V_O^{×} in Bi3ZrNbO9 (space group No. 4) (O-rich growth conditions) was studied in ML-r2SCAN meta-GGA, where its formation enthalpy equals 3.97 eV.
V_S^{×} in lanthanum monosulphide (space group No. 225) (S-rich growth conditions) was studied in ML-r2SCAN+rVV10, where its formation enthalpy equals 5.33 eV.
Vac_Co^{×} in VInCo (space group No. 216) (Co-rich growth conditions) was studied in ML-r2SCAN meta-GGA, where its formation enthalpy equals 0.92 eV.
V_Ag^{×} in Ti2Ag (space group No. 136) (Ag-rich growth conditions) was studied in ML-r2SCAN meta-GGA, where its formation enthalpy equals 1.72 eV.
V_N^{×} in Li6MoN4 (space group No. 137) (N-rich growth conditions) was studied in ML-r2SCAN meta-GGA, where its formation enthalpy equals 3.89 eV.
Within ML-r2SCAN+rVV10, V_Cu^{×} in ordered BaCuTeSe0.75S0.25 (space group No. 1) (Cu-rich growth conditions) is found to have a formation enthalpy of 0.37 eV.
V_Se^{×} in K2ZnSiSe4 (space group No. 4) (Se-rich growth conditions) was studied in ML-r2SCAN+rVV10, where its formation enthalpy equals 2.46 eV.
V_Ba^{×} in Ba6RhN2I3 (space group No. 12) (Ba-rich growth conditions) was studied in ML-r2SCAN meta-GGA, where its formation enthalpy equals 2.78 eV.
A neutral In vacancy in Cd3In2S6 (space group P3m1) (In-rich) was studied in ML-r2SCAN+rVV10, where its formation enthalpy equals 3.09 eV.
Within ML-r2SCAN+rVV10, V_Hf^{×} in Hf2NiBi (space group No. 62) (Hf-rich growth conditions) is found to have a formation enthalpy of 2.18 eV.
Within ML-r2SCAN meta-GGA, a neutral O vacancy in BaIn3Sn4O12 (space group R-3m) (O-rich) is found to have a formation enthalpy of 3.22 eV.
Vac_Pt^{×} in BaPtV2O8 (space group No. 12) (Pt-rich growth conditions) was studied in ML-r2SCAN meta-GGA, where its formation enthalpy equals 6.75 eV.
V_Cu^{×} in barium copper tin sulfide (space group No. 152) (Cu-rich growth conditions) was studied in ML-r2SCAN+rVV10, where its formation enthalpy equals 0.52 eV.
Within ML-r2SCAN+rVV10, V_S^{×} in Ca4Dy7HfZr4AsS23 (space group No. 1) (S-rich growth conditions) is found to have a formation enthalpy of 4.24 eV.
Within ML-r2SCAN meta-GGA, V_Bi^{×} in Y12Sc6Cu3Bi4P2 (space group No. 189) (Bi-rich growth conditions) is found to have a formation enthalpy of 4.03 eV.
A neutral Se vacancy in MgSe (space group Fm-3m) (Se-rich) was studied in ML-r2SCAN meta-GGA, where its formation enthalpy equals 4.34 eV.
Within ML-r2SCAN meta-GGA, V_Bi^{×} in ThBi2 (space group No. 205) (Bi-rich growth conditions) is found to have a formation enthalpy of 1.64 eV.
V_S^{×} in NaAg2AsS4 (space group No. 121) (S-rich growth conditions) was studied in ML-r2SCAN+rVV10, where its formation enthalpy equals 0.90 eV.
Within ML-r2SCAN meta-GGA, a neutral Ca vacancy in Na2CaTaAs3 (space group Pnma) (Ca-rich) is found to have a formation enthalpy of 4.44 eV.
V_Mg^{×} in MgAl2In5Pb10 (space group No. 162) (Mg-rich growth conditions) was studied in ML-DFT (PBEsol), where its formation enthalpy equals 0.60 eV.
Within ML-r2SCAN meta-GGA, V_O^{×} in SrIrO3 (space group No. 167) (O-rich growth conditions) is found to have a formation enthalpy of 3.26 eV.
V_Ga^{×} in ZrNb3Ga2Ge2 (space group No. 156) (Ga-rich growth conditions) was studied in ML-r2SCAN meta-GGA, where its formation enthalpy equals 2.34 eV.
Within ML-r2SCAN meta-GGA, Vac_Tb^{×} in Tb2Al7VCo2 (space group No. 229) (Tb-rich growth conditions) is found to have a formation enthalpy of 3.66 eV.
Within ML-r2SCAN meta-GGA, V_Sb^{×} in Sc3B5Sb (space group No. 63) (Sb-rich growth conditions) is found to have a formation enthalpy of 2.01 eV.
V_Bi^{×} in Ga15BiAs16 (space group No. 217) (Bi-rich growth conditions) was studied in ML-r2SCAN meta-GGA, where its formation enthalpy equals 1.28 eV.
V_La^{×} in LaFe3IrSb12 (space group No. 148) (La-rich growth conditions) was studied in ML-r2SCAN+rVV10, where its formation enthalpy equals 4.51 eV.
Within ML-r2SCAN meta-GGA, V_N^{×} in FeTa5N10 (space group No. 38) (N-rich growth conditions) is found to have a formation enthalpy of -0.27 eV.
Within ML-r2SCAN meta-GGA, a neutral N vacancy in HfSc3N2 (space group P-3m1) (N-rich) is found to have a formation enthalpy of 4.59 eV.
Within ML-r2SCAN meta-GGA, V_La^{×} in CaLa7In2Au5 (space group No. 1) (La-rich growth conditions) is found to have a formation enthalpy of 1.83 eV.
V_Zr^{×} in half-Heusler ZrPtSn (Zr-rich growth conditions) was studied in ML-r2SCAN meta-GGA, where its formation enthalpy equals 5.31 eV.
V_S^{×} in Sc2Te2S (space group No. 15) (S-rich growth conditions) was studied in ML-r2SCAN+rVV10, where its formation enthalpy equals 4.65 eV.
V_S^{×} in ordered Sr0.5Ca0.5S3 (space group No. 5) (S-rich growth conditions) was studied in ML-r2SCAN+rVV10, where its formation enthalpy equals 0.32 eV.